Machine-learning estimates, not calculations

The Fe_C–V_C complex [+1] in 3C-SiC was studied in ML-estimated HSE06, where its migration energy equals 5.24 eV.

The V_Hf-Na_i complex in baddeleyite-type HfO2 was studied in ML-HSE06, where its binding energy (attraction positive) for v_Hf(0) + Na_i(+1) → v_Hf–Na_i(+1) equals 1.93 eV.

Ge replacing an Al atom next to Sn substituting for Al in alpha-Al2O3 [R-3c] was studied in estimated HSE06 (remark: shallow levels aren't counted), where its thermodynamic -2/-4 level above the valence band equals 7.93 eV.